Machine-learning estimates, not calculations

{"compound": "diamond", "system": "first-neighbour pair formed by the Si-on-C substitution and the C interstitial", "method": "surrogate HSE06", "binding energy (Fermi level at mid-gap) [eV]": 1.21}
{"compound": "zinc-blende GaAs", "system": "F substituting for As and N occupying one As site on neighbouring sites", "method": "ML-predicted HSE06", "binding energy, neutral complex from neutral partners [eV]": 0.5}